crystal & symmetry & theory & estimated least direct gap [eV] \\
\hline
BO$_{5}$PbSc & C2/c, no. 15 & ML-r²SCAN & 2.1 \\